Estimates for ideal, clean interfaces

Q: What does estimated r2SCAN+rVV10 give for P-3m1 SiTe2(01-11)/Fm-3m Pb(111)?
A: The work of separation is 0.48 J/m^2.

Task: estimate the estimated r2SCAN+rVV10 result for Pm-3m BaMoO3(100) on P-3m1 ZrTe2(0001).
Answer: work of separation 0.97 J/m^2

Q: What does estimated r2SCAN+rVV10 give for I4/mcm CoSn2(110) on P-6m2 WC(10-10)?
A: The work of separation is 2.89 J/m^2.

Task: estimate the estimated r2SCAN+rVV10 result for Fd-3m LiGa(111) on Pm-3n Nb3Te(111).
Answer: work of separation 2.45 J/m^2

Task: estimate the estimated r2SCAN+rVV10 result for R-3 ZnPdF6(0001)/R-3c Cr2O3(0001).
Answer: work of separation 1.52 J/m^2

Q: What does estimated r2SCAN+rVV10 give for Fm-3m Ir2P(110)/Pnma SnS(100) (remark: this method failed a lab check: work of separation)?
A: The work of separation is 1.35 J/m^2.

Task: estimate the estimated r2SCAN+rVV10 result for P63/mcm Hf5Al3N(0001)/Pnma BaH2(001) (remark: this method failed a lab check: work of separation).
Answer: work of separation 1.81 J/m^2

Task: estimate the estimated r2SCAN+rVV10 result for Fm-3m ThP(100)/C2/m Sb2AsS2(20-1) (remark: this method failed a lab check: work of separation).
Answer: work of separation 0.79 J/m^2

Task: estimate the estimated r2SCAN+rVV10 result for P63/mmc Nb2GaC(10-10)/I41/amd ScVO4(100) (remark: this method failed a lab check: work of separation).
Answer: work of separation 0.8 J/m^2

Q: What does estimated r2SCAN+rVV10 give for P63/mmc Cr2AlC(0001)/Pnna SnWO4(010) (remark: this method failed a lab check: work of separation)?
A: The work of separation is 1.31 J/m^2.

Task: estimate the estimated r2SCAN+rVV10 result for F-43m GaN(110) on P-3m1 CaCd2As2(10-11).
Answer: work of separation 0.88 J/m^2

Q: What does estimated r2SCAN+rVV10 give for Fm-3m Co(111)/P-3m1 CaI2(0001) (remark: this method failed a lab check: work of separation)?
A: The work of separation is 0.33 J/m^2.

Task: estimate the estimated r2SCAN+rVV10 result for I41/amd YSi2(001)/Fm-3m NiSi2(110).
Answer: work of separation 1.58 J/m^2

Q: What does estimated r2SCAN+rVV10 give for Fm-3m PtIn2(110)/P42/m La2Pd2O5(100) (remark: this method failed a lab check: work of separation)?
A: The work of separation is 1.06 J/m^2.

Task: estimate the estimated r2SCAN+rVV10 result for P63/mmc Co(0001) on Fm-3m ZrB12(100).
Answer: work of separation 4.37 J/m^2

Q: What does estimated r2SCAN+rVV10 give for P21/c Pd7Se2(001)/Pm-3m ErMg(100)?
A: The work of separation is 4.43 J/m^2.

Q: What does estimated r2SCAN+rVV10 give for Fm-3m Ca(111) on R3m InSe(0001) (remark: this method failed a lab check: work of separation)?
A: The work of separation is 1.81 J/m^2.

Q: What does estimated r2SCAN+rVV10 give for Pm-3m Pd3Sn(111) on R-3 In6WO12(0001) (remark: this method failed a lab check: work of separation)?
A: The work of separation is 0.92 J/m^2.

Q: What does estimated r2SCAN+rVV10 give for Pnma Pd3B(001)/Cmcm ZrSi2(021)?
A: The work of separation is 3.09 J/m^2.

Q: What does estimated r2SCAN+rVV10 give for P63/mmc Co(0001)/P6/mmm SrAg5(10-10)?
A: The work of separation is 2.25 J/m^2.

Task: estimate the estimated r2SCAN+rVV10 result for P42/mnm Ti2N(110)/Im-3m V(100).
Answer: work of separation 4.5 J/m^2

Task: estimate the estimated r2SCAN+rVV10 result for I41/amd Sn(110) on R3m Sb2TeSe2(0001) (remark: this method failed a lab check: work of separation).
Answer: work of separation 0.36 J/m^2

Q: What does estimated r2SCAN+rVV10 give for BN(110) (zinc blende type) with a Na(110) overlayer (remark: this method failed its lab check)?
A: The work of separation is 1.15 J/m^2.

Task: estimate the estimated r2SCAN+rVV10 result for Fd-3m YRh2(110) on C2/c Ta6S(10-1).
Answer: work of separation 4.43 J/m^2

Q: What does estimated r2SCAN+rVV10 give for Pnma TiSi(001)/I-42d AgGaTe2(103) (remark: this method failed a lab check: work of separation)?
A: The work of separation is 1.3 J/m^2.

Q: What does estimated r2SCAN+rVV10 give for Cc Cu2SiS3(010)/Ia-3 Lu2O3(110)?
A: The work of separation is 1.79 J/m^2.

Task: estimate the estimated r2SCAN+rVV10 result for I4/mcm Cr5B3(101)/Fm-3m K2Te(110) (remark: this method failed a lab check: work of separation).
Answer: work of separation 1.22 J/m^2

Task: estimate the estimated r2SCAN+rVV10 result for I4/m Ta4N5(001)/Cmcm TiSi2(010).
Answer: work of separation 3.19 J/m^2

Task: estimate the estimated r2SCAN+rVV10 result for P-3m1 Ta2C(0001) on P-421m BaSe3(100) (remark: this method failed a lab check: work of separation).
Answer: work of separation 3.81 J/m^2

Q: What does estimated r2SCAN+rVV10 give for P6/mmm YCu5(0001) on P63mc KSnAs(10-10) (remark: this method failed a lab check: work of separation)?
A: The work of separation is 1.33 J/m^2.

Q: What does estimated r2SCAN+rVV10 give for Fddd TiSi2(001)/Fm-3m Li3Sb(111) (remark: this method failed a lab check: work of separation)?
A: The work of separation is 1.31 J/m^2.

Q: What does estimated r2SCAN+rVV10 give for P21/m HfTe3(001) on Pnma Sb2S3(100) (remark: this method failed a lab check: work of separation)?
A: The work of separation is 0.26 J/m^2.